Estimated by a model fitted to DFT

ML-HSE06 gives Si on W's site next to a vacancy of Se in bulk 2H-WSe2 (remark: shallow levels aren't counted) a -1/-2 charge-state transition energy above the VBM of 0.91 eV.
surrogate HSE06 predicts that manganese at a silicon site next to rhenium at a silicon site in beta-Si3N4 (space group P63/m) has an association energy for Mn_Si(-2) + Re_Si(0) → Mn_Si–Re_Si(-2) of 0.75 eV.
ML-predicted HSE06 gives the +3 state of diffusing Ti interstitials in AlN (space group P63mc) (wurtzite) an activation energy for migration of 2.08 eV.
surrogate HSE06 predicts that a complex of substitutional C on the O sublattice and a Cl_i interstitial in HfSiO4 (space group I41/amd) has a binding energy for C_O(0) + Cl_i(+1) → C_O–Cl_i(+1) of 3.05 eV.
surrogate HSE06 gives a nearest-neighbor pair of a Li_Zr substitution and a La atom occupying a Zr site in Hf0.5Zr0.5O2 in hafnia's polar orthorhombic form, with Hf and Zr in alternate (001) planes a complex binding energy for total charge +1 of 1.32 eV.
ML-HSE06 gives a complex of substitutional Ge on the Al sublattice and an In atom occupying an Al site in α-Al2O3 an energy lowering upon pairing, Ge_Al(+1) + In_Al(0) → Ge_Al–In_Al(+1) of 0.06 eV.
estimated HSE06 predicts that Re occupying one Ga site immediately neighbouring one As atom in place of a host N atom in wurtzite GaN (remark: shallow levels aren't counted) has a location of ε(0/-1) above the valence band edge of 2.97 eV.
ML-predicted HSE06 gives the Nb_Si-Zn_Si pair in α-quartz SiO2 (remark: shallow levels aren't counted) a +1/0 charge-state transition energy above the VBM of 1.08 eV.
surrogate HSE06 predicts that a single F atom replacing N directly beside substitutional S on the N site in BN (space group F-43m) has a binding energy in the neutral charge state of 1.75 eV.
estimated r2SCAN predicts that the 0 state of interstitial Co in ZnS (zinc-blende) has a migration barrier of 0.41 eV.
ML-HSE06 predicts that Ta substituting for Hf next to a Li atom at an interstitial site in monoclinic HfO2 has a binding energy (positive if they attract) (Fermi level at mid-gap) of -0.13 eV.
estimated HSE06 gives Ti replacing a Ge atom beside a Pd_Ge substitution in germanium a pair binding energy (Pd_Ge(0) + Ti_Ge(0) → Pd_Ge–Ti_Ge(0)) of 0.44 eV.